Surrogate-model predictions for possibly hypothetical materials:

According to ML-r²SCAN with HSE06 band edges, the point defect Fe(Zn) in KZn2(HPO4)(PO4) (#134) (under the most favorable growth conditions for the defect) (remark: further charges may be stable) has a formation energy (E$_{F}$ = E$_{g}$/2) of 0.36 eV.
According to an ML model of a dielectric-dependent hybrid+SOC, the β-Al$_{0.25}$In$_{0.5}$Ga$_{1.25}$O$_{3}$–β-Ga$_{1.25}$Al$_{0.75}$O$_{3}$ heterointerface, coherently strained to (001)-oriented β-Al$_{0.75}$Ga$_{1.25}$O$_{3}$ (remark: this method failed a lab check) has a conduction band offset ΔE$_{c}$ (positive if lower in the first layer) of 0.95 eV.
According to ML-r²SCAN with HSE06 band edges, a zinc vacancy in TiZn$_{10}$InSi$_{7}$Ag$_{17}$Se$_{36}$ (P$\bar{1}$, No. 2) (in the growth regime where the defect forms most readily) (remark: further charges may be stable) has a formation energy (E$_{F}$ = E$_{g}$/2) of 0.27 eV.
At the ML-DFT (r2SCAN) level, YZr2N3 (Immm) shows a G-modulus of 156 GPa.